Estimated by a model fitted to DFT

We ran surrogate HSE on N migration by the interstitial mechanism in SiC (P63mc) (4H, charge -3) and found that its migration barrier is 2.56 eV.